About these data: all values are estimated by a machine-learned model of the named method and are neither calculated nor measured. Some random noise has been added.

The association energy (isolated defects minus complex) for neutral defects for Au on Mo's site next to Se on S's site in 2H-MoS2 (P63/mmc), according to estimated HSE, is -0.2 eV.
For a substitutional Ni impurity at the In site next to a substitutional Cl impurity at the O site in bixbyite indium(III) oxide (Ia-3, #206), estimated HSE gives the binding energy (positive if they attract) (between neutral defects) as 0.7 eV.
Estimated HSE | the lanthanum–oxygen complex (La_Si–O_N) in beta-Si3N4 | binding energy (positive if they attract) (between neutral defects) | about 5.6 eV
The estimated HSE result for the binding energy (drop in energy from two distant neutral defects to one neutral pair) of one Ni atom adsorbed on the sheet directly beside a single C atom replacing Mo in 1L-MoSe2 is 4.2 eV.
Evaluating the Eb (energy released on pairing) for neutral pair from neutral constituents for the C–vacancy complex (C_i–v_La) in A-La2O3 with estimated HSE gives about 4.4 eV.
